Surrogate-model predictions

monoclinic HfO2 (space group P21/c), Br on O's site next to a vacancy of O by ML-predicted HSE06 (remark: shallow levels aren't counted) -> (-/0) level's depth below the conduction band minimum 0.69 eV
monoclinic ZrO2 (space group P21/c), F on O's site next to O on Zr's site by estimated HSE06 (remark: shallow levels aren't counted) -> (4-/3-) level's depth below the conduction band minimum 0.24 eV
c-elemental silicon, complex of a substitutional platinum impurity and a chromium interstitial defect by ML-HSE06 (remark: shallow levels aren't counted) -> (0/+) level's depth below the conduction band minimum 0.78 eV
monoclinic ordered Hf₀.₅Zr₀.₅O₂ (space group Pc), complex of phosphorus substituting for hafnium and a cobalt interstitial defect, long-range-ordered alloy by estimated HSE06 (remark: shallow levels aren't counted) -> (4+/5+) level's depth below the conduction band minimum 4.93 eV
beta-gallium sesquioxide (space group C2/m), complex of zirconium substituting for gallium and a nickel interstitial defect by ML-predicted HSE06 (remark: shallow levels aren't counted) -> (2+/3+) level's depth below the conduction band minimum 2.12 eV
ZB gallium monoarsenide, complex of a chlorine interstitial defect and a nickel interstitial defect by estimated HSE06 (remark: shallow levels aren't counted) -> (-/0) level's depth below the conduction band minimum 0.59 eV
4H-carborundum, complex of beryllium substituting for silicon and a copper interstitial defect by ML-predicted HSE06 (remark: shallow levels aren't counted) -> (-/0) level's depth below the conduction band minimum 2.6 eV
zinc-blende cadmium(II) telluride (space group F4̄3m), complex of a vacancy on the cadmium sublattice and a nitrogen interstitial defect by estimated HSE06 (remark: shallow levels aren't counted) -> (+/2+) level's depth below the conduction band minimum 1.49 eV
wurtzite zinc monoxide, complex of beryllium substituting for zinc and a vacancy on the oxygen sublattice by surrogate HSE06 (remark: shallow levels aren't counted) -> (0/2+) level's depth below the conduction band minimum 0.48 eV
3C-gallium monophosphide, complex of sodium substituting for gallium and a nitrogen interstitial defect by ML-predicted HSE06 (remark: shallow levels aren't counted) -> (3-/2-) level's depth below the conduction band minimum 0.14 eV
corundum (aluminum(III) oxide), complex of lanthanum substituting for aluminum and a carbon interstitial defect by surrogate HSE06 (remark: shallow levels aren't counted) -> (0/+) level's depth below the conduction band minimum 4.17 eV